According to ML-DFT-r2SCAN, the (10-2) face of ordered BaMg0.5Cd0.5 in P2_1/m has a surface energy σ of 0.43 J m-2.